Estimates for ideal, clean interfaces

I4/mmm TaNi2(001) on I4/mmm Y2BiO2(101) | estimated r2SCAN+rVV10 | interface separation energy: 1.98 J/m²
Cmcm ZrSi (010) deposited on Cmce BaSiN2 (010) | estimated r2SCAN+rVV10 (remark: this method failed a lab check: work of separation) | interface separation energy: 0.61 J/m²